Approximate values from a learned model (not simulated directly)

With ML-r2SCAN+rVV10 with HSE06 band edges, we obtain for P6_3mc InN(11-20) on I4_1/a CaWO4(001) a valence-band edge of InN above that of CaWO4 of 2.43 eV.
With ML-r2SCAN, we obtain for CaIrSi2 in Cmcm an unscreened plasma frequency of 4.77 eV.
Calculations on melt-quenched amorphous Ta72Hf10B18 with ML-r2SCAN (remark: a learned potential made the glass) yield a mass density (ρ) of 15.05 g/cm3.
With ML-r2SCAN+rVV10, we obtain for glassy (ZnO)0.49(HfO2)0.27(ZrO2)0.24 (remark: a learned potential made the glass) a modulus of elasticity of 117 GPa.
Calculations on Mg3Cd3Sb2AsCl3 in Amm2 with ML-r2SCAN and r2SCAN+rVV10 yield an ε_∞ of 6.41.
Calculations on glassy Ge13Si6As50Sb31 with an ML model of a learned potential yield a mass density (ρ) of 5.15 g/cm3.
With ML-r2SCAN+D4, we obtain for Ba3Cu6Sn2GeS12(001) in C2 a valence band maximum below the vacuum level of 4.39 eV.
With ML-r2SCAN, we obtain for La2NiSn2 in C2/m a predicted VBM–CBM gap of 0.00 eV.
With ML-r2SCAN with HSE06 band edges, we obtain for Mo_Zr in Zn2MoO4(ZrO3) in P2_1 (in the growth environment that most promotes this defect) (remark: further charges may be stable) a midgap formation energy of 0.18 eV.
Calculations on amorphous Ni80B20 with ML-r2SCAN (remark: a learned potential made the glass) yield a mass density (ρ) of 8.47 g/cm3.
With ML-HSE06+SOC, we obtain for In0.1875Ga0.8125As0.5625P0.4375/AlAs on InP(001) (remark: this method failed a lab check) a conduction-band edge of AlAs above that of In0.1875Ga0.8125As0.5625P0.4375 of 0.29 eV.
With an ML model of a dielectric-dependent hybrid+SOC, we obtain for a β-Al0.25Ga1.75O3/β-Ga2O3 heterostructure on β-Al0.5In0.25Ga1.25O3(001) (remark: this method failed a lab check) a conduction-band edge of β-Ga2O3 above that of β-Al0.25Ga1.75O3 of -0.18 eV.
With ML-r2SCAN, we obtain for TlScWO6 in P-31c a B_0 of 150 GPa.
With ML-r2SCAN+rVV10, we obtain for the Fm-3m Ag(110)/Pm-3m SrTiO3(110) interface (remark: this method failed a lab check) an interface separation energy of 0.84 J/m^2.
Calculations on C_N in Ga7BN8 in Cm with ML-HSE06 (remark: further charges may be stable) yield a (-1/0) level relative to the valence band maximum of 1.09 eV.
With ML-r2SCAN+rVV10 with HSE06 band edges, we obtain for Ir(001) bonded to SnO2-terminated BaSnO3(001) (cubic perovskite structure) a Schottky barrier to the conduction band of 0.39 eV.